Neural-network predictions for real and hypothetical materials:

| Crystal | Symmetry | Theory | Electron density of states mass [m_e] |
|---|---|---|---|
| Rb3Y3MgNpAgTe9 | Cc, #9 | ML-r2SCAN+rVV10 | 1.3 |